Predictions of a model fitted to DFT for real and hypothetical materials:

Calculations on the strontium platinum aluminum germanide Sr₂Pt₃AlGe₄ in #115 with ML-r2SCAN yield a plasma frequency of 4.83 eV.

Calculations on VGe₂WAu₂ in #221 with ML-r²SCAN, from the Fermi surface yield a mean plasma frequency of 3.45 eV.

With ML-r2SCAN, we obtain for Zr2Pd2Co3 in C2/m a plasma frequency of 2.83 eV.

With ML-r2SCAN, we obtain for YNi₆Pd₆ intermetallic in #71 a plasma frequency of 3.84 eV.